A machine-learned model estimated all of the following values to approximate the stated functional; they are not calculations or measurements. Some random noise has been added.

The binding energy (neutral pair relative to its separate neutral parts, positive if bound) obtained with estimated HSE06 for one Mo atom in place of a host Zn atom immediately neighbouring P occupying one O site in wurtzite ZnO is about 2.9 eV.
The defect-defect binding energy for the first-neighbour pair formed by As at a site normally held by Zn and Cr substituting for In in InGaZnO4 (P2/m) (remark: all defects neutral), according to estimated HSE06, is 0.4 eV.
Method: estimated HSE06; property: pair binding energy (neutral charge states, negative if unbound); structure: a vacancy on the O sublattice directly beside an extra Na atom between lattice sites in β-Ga2O3; value: 1.3 eV.
For the nearest-neighbour pair of an interstitial Co atom and the Pd_i defect in ZnTe, estimated HSE06 gives the pairing energy (isolated neutral defects minus neutral pair, positive if bound) as 1.0 eV.
Here the binding energy (energy released when two neutral defects form a neutral pair) for an extra Au atom between lattice sites directly beside an extra Fe atom between lattice sites in quartz-type GeO2 is given by estimated HSE06 as 1.9 eV.
If you need the defect-defect binding energy for the Ba-on-In substitution paired with Mn occupying one In site at nearest-neighbour distance in bixbyite In2O3 (remark: all defects neutral), estimated HSE06 gives 1.35 eV.
System: hafnon, HfSiO4 containing one Ge atom in place of a host Hf atom and a single As atom replacing O as nearest neighbours (remark: all defects neutral); functional: estimated HSE06; pair binding energy: about 2.27 eV.
The estimated HSE06 association energy (energy released on pairing, with all species neutral) for S at a site normally held by O paired with one Sn atom in place of a host Cu atom at nearest-neighbour distance in cuprite Cu2O is about -0.13 eV.
We consider monolayer MoS2 with the F adatom sitting right next to an extra Al atom on the monolayer, for which the estimated HSE06 pair binding energy (neutral charge states, negative if unbound) is about 4.5 eV.
Q: What is the estimated HSE06 pair binding energy (energy of the isolated neutral defects minus that of the neutral pair) for a vacant B site and Sn occupying one B site side by side in BN (F-43m)? A: 4.9 eV.
Within estimated HSE06, the pair binding energy for the Ba-on-Al substitution as a nearest neighbour of a vacant O site in θ-Al2O3 (remark: all defects neutral) comes to 6.7 eV.
This section concerns quartz-type GeO2 with one Zn atom in an interstitial position sitting right next to an extra Pt atom between lattice sites, whose neutral complex binding energy in estimated HSE06 is about 1.2 eV.
Our estimated HSE06 estimate of the neutral-state binding energy for a single Sr atom replacing Si adjacent to Mo at an interstitial site in ZrSiO4 (I41/amd) is 7.1 eV.
When a single Be atom replacing Zn and one P atom in place of a host Se atom on neighbouring sites in zinc-blende ZnSe (remark: all defects neutral) is treated with estimated HSE06, the defect-defect binding energy is about 1.20 eV.
Q: What is the estimated HSE06 neutral-state binding energy for a single H atom replacing As with the Mn interstitial as its nearest neighbour in GaAs? A: about 1.9 eV.
Modelling an interstitial Ag atom next to a single Ni atom replacing Al in Al2O3 (R-3c) with estimated HSE06, one finds that the defect binding energy (pair and separate parts all uncharged, positive means bound) is 2.1 eV.
For B substituting for Al and one F atom in an interstitial position side by side in θ-Al2O3, the defect binding energy (pair and separate parts all uncharged, positive means bound) at the estimated HSE06 level of theory is 1.3 eV.
This section concerns monoclinic HfO2 with As on the Hf sublattice sitting right next to the Mn interstitial, whose binding energy (neutral pair relative to its separate neutral parts, positive if bound) in estimated HSE06 is 2.1 eV.
